ML-r²SCAN+rVV10 with HSE06 band edges gives Pt(111) on La2SiO5(100) (X1 oxyorthosilicate structure) a Φ_Bn of 3.73 eV. ML-r²SCAN+rVV10 with HSE06 band edges predicts that the Nb2O5(100)/Ga(010) interface has a Φ_Bn of 0.27 eV. ML-r²SCAN+rVV10 with HSE06 band edges predicts that the Ta2O5(100)/Rh(001) interface has a Φ_Bn of 1.36 eV. ML-r²SCAN+rVV10 with HSE06 band edges predicts that the CaO(001)/Al(001) interface has a Φ_Bn of 1.82 eV. ML-r²SCAN+rVV10 with HSE06 band edges gives Co(0001) on BaWO4(001) (scheelite structure) a Φ_Bn of 2.02 eV. ML-r²SCAN+rVV10 with HSE06 band edges gives CuZn(110) on LaInO3(100) (orthorhombic perovskite structure) a Φ_Bn of 1.54 eV. ML-r²SCAN+rVV10 with HSE06 band edges gives the SnO2-terminated BaSnO3(001)/Sc(0001) interface a Φ_Bn of -0.74 eV. ML-r²SCAN+rVV10 with HSE06 band edges predicts that the Sr-terminated SrSnO3(010)/Mo(110) interface has a Φ_Bn of -0.13 eV. ML-r²SCAN+rVV10 with HSE06 band edges gives the LaAlO3(10−14)/Al3Sc(111) interface a Φ_Bn of 1.11 eV. ML-r²SCAN+rVV10 with HSE06 band edges gives Na(110) on MgO(110) (rock salt structure) a Φ_Bn of 2.39 eV. ML-r²SCAN+rVV10 with HSE06 band edges predicts that the GaPO4(01−12)/Bi(0001) interface has a Φ_Bn of 2.19 eV. ML-r²SCAN+rVV10 with HSE06 band edges predicts that the HfGeO4(001)/Pd(111) interface has a Φ_Bn of 2.34 eV. ML-r²SCAN+rVV10 with HSE06 band edges gives the MgGa2O4(001)/Ta(110) interface a Φ_Bn of 0.85 eV. ML-r²SCAN+rVV10 with HSE06 band edges gives the LiTaO3(10−10)/Pb(001) interface a Φ_Bn of 1.11 eV. ML-r²SCAN+rVV10 with HSE06 band edges gives the CaTiO3(100)/Bi(0001) interface a Φ_Bn of 0.49 eV. ML-r²SCAN+rVV10 with HSE06 band edges gives the BaWO4(101)/Cu3Au(111) interface a Φ_Bn of 3.02 eV. ML-r²SCAN+rVV10 with HSE06 band edges gives the MgCO3(10−14)/Ba(110) interface a Φ_Bn of 1.18 eV. ML-r²SCAN+rVV10 with HSE06 band edges predicts that the NaF(110)/Ga(010) interface has a Φ_Bn of 3.01 eV. ML-r²SCAN+rVV10 with HSE06 band edges gives the NaTaO3(001)/Cu3Au(111) interface a Φ_Bn of 0.30 eV. ML-r²SCAN+rVV10 with HSE06 band edges predicts that La(111) on ZrO2(111) (baddeleyite structure) has a Φ_Bn of 0.73 eV. ML-r²SCAN+rVV10 with HSE06 band edges predicts that the LiAlO2(100)/Ga(010) interface has a Φ_Bn of 2.87 eV. ML-r²SCAN+rVV10 with HSE06 band edges gives Ga(010) on Al2O3(01−12) (corundum structure) a Φ_Bn of 3.86 eV. ML-r²SCAN+rVV10 with HSE06 band edges predicts that the Ca-terminated CaZrO3(010)/Pt(001) interface has a Φ_Bn of 2.54 eV. ML-r²SCAN+rVV10 with HSE06 band edges predicts that the AlN(10−10)/Cu3Au(111) interface has a Φ_Bn of 3.20 eV.